{"formula": "HfSe3 (001) covered by La4O4Se3 (100)", "xc": "ML-r²SCAN+rVV10 with HSE06 band edges", "valence band offset ΔEv (positive if lower in HfSe3) [eV]": 0.32}
{"formula": "Fm-3m CaS(100) on F-43m ScAuSn(110)", "xc": "ML-r²SCAN+rVV10 with HSE06 band edges", "valence band offset ΔEv (positive if lower in ScAuSn) [eV]": -2.83}
{"formula": "SrCO3 (100) covered by SnO (001)", "xc": "ML-r²SCAN+rVV10 with HSE06 band edges", "valence band offset ΔEv (positive if lower in SrCO3) [eV]": 3.18}
{"formula": "P-3m1 SrMg2Sb2(0001) on I41/a ZrGeO4(001)", "xc": "ML-r²SCAN+rVV10 with HSE06 band edges", "valence band offset ΔEv (positive if lower in ZrGeO4) [eV]": 4.77}
{"formula": "Cu2O (111) covered by NaCl (100)", "xc": "ML-r²SCAN+rVV10 with HSE06 band edges", "valence band offset ΔEv (positive if lower in Cu2O) [eV]": -3.28}
{"formula": "trigonal La2O3 (0001) covered by ScAlN2 (010) [wurtzite (10-10)]", "xc": "ML-r²SCAN+rVV10 with HSE06 band edges", "valence band offset ΔEv (positive if lower in La2O3) [eV]": 1.59}
{"formula": "6H SiC (0001)A covered by Sr2Sn (100), lattice match 2", "xc": "ML-r²SCAN+rVV10 with HSE06 band edges", "valence band offset ΔEv (positive if lower in SiC) [eV]": 1.07}
{"formula": "CuInTe2 (001) covered by ZnGa2Te4 (100), lattice match 4", "xc": "ML-r²SCAN+rVV10 with HSE06 band edges", "valence band offset ΔEv (positive if lower in CuInTe2) [eV]": -0.36}
{"formula": "rhombohedral GeTe (11-20) covered by SrF2 (111)", "xc": "ML-r²SCAN+rVV10 with HSE06 band edges", "valence band offset ΔEv (positive if lower in GeTe) [eV]": -5.23}
{"formula": "Fm-3m CaF2(111) on R-3c Al2O3(0001)", "xc": "ML-r²SCAN+rVV10 with HSE06 band edges", "valence band offset ΔEv (positive if lower in Al2O3) [eV]": -2.30}
{"formula": "AlInN2 (100) [wurtzite (11-20)] covered by LiBr (100)", "xc": "ML-r²SCAN+rVV10 with HSE06 band edges", "valence band offset ΔEv (positive if lower in AlInN2) [eV]": -1.42}
{"formula": "CaS (100) covered by Cu2CdGeSe4 (001)", "xc": "ML-r²SCAN+rVV10 with HSE06 band edges", "valence band offset ΔEv (positive if lower in CaS) [eV]": 0.93}
{"formula": "Pnnm OsAs2(010) on R3m MoS2(0001)", "xc": "ML-r²SCAN+rVV10 with HSE06 band edges", "valence band offset ΔEv (positive if lower in MoS2) [eV]": -0.29}
{"formula": "AlP (110) covered by As2Te3 (100)", "xc": "ML-r²SCAN+rVV10 with HSE06 band edges", "valence band offset ΔEv (positive if lower in AlP) [eV]": 0.74}
{"formula": "Sr2TiO4 (001) covered by Ag3AsSe3 (11-20)", "xc": "ML-r²SCAN+rVV10 with HSE06 band edges", "valence band offset ΔEv (positive if lower in Sr2TiO4) [eV]": 1.74}
{"formula": "Sr2Ta2O7 (010) covered by HfSiO4 (110), lattice match 2", "xc": "ML-r²SCAN+rVV10 with HSE06 band edges", "valence band offset ΔEv (positive if lower in Sr2Ta2O7) [eV]": -0.90}
{"formula": "ZnO (10-10) covered by InBr (010)", "xc": "ML-r²SCAN+rVV10 with HSE06 band edges", "valence band offset ΔEv (positive if lower in ZnO) [eV]": 2.02}
{"formula": "Fm-3m SrTe(100) on P63mc CdSe(11-20)", "xc": "ML-r²SCAN+rVV10 with HSE06 band edges", "valence band offset ΔEv (positive if lower in CdSe) [eV]": 0.48}
{"formula": "C2/m Ga2O3(100) on R-3m RbHoO2(0001)", "xc": "ML-r²SCAN+rVV10 with HSE06 band edges", "remark": "4f levels left out", "valence band offset ΔEv (positive if lower in RbHoO2) [eV]": -3.39}
{"formula": "AlF3 (10-14) covered by YCrO3 (100)", "xc": "ML-r²SCAN+rVV10 with HSE06 band edges", "valence band offset ΔEv (positive if lower in AlF3) [eV]": 4.28}
{"formula": "RbH (100) covered by ZnO (10-10)", "xc": "ML-r²SCAN+rVV10 with HSE06 band edges", "valence band offset ΔEv (positive if lower in RbH) [eV]": 0.27}
{"formula": "Ta2O5 (100) covered by Na2S (111)", "xc": "ML-r²SCAN+rVV10 with HSE06 band edges", "valence band offset ΔEv (positive if lower in Ta2O5) [eV]": 2.66}
{"formula": "cubic HfO2 (111) covered by KLaO2 (10-14)", "xc": "ML-r²SCAN+rVV10 with HSE06 band edges", "valence band offset ΔEv (positive if lower in HfO2) [eV]": 1.08}
{"formula": "Ar (111) covered by CeO2 (111), lattice match 4", "xc": "ML-r²SCAN+rVV10 with HSE06 band edges", "valence band offset ΔEv (positive if lower in Ar) [eV]": 4.02}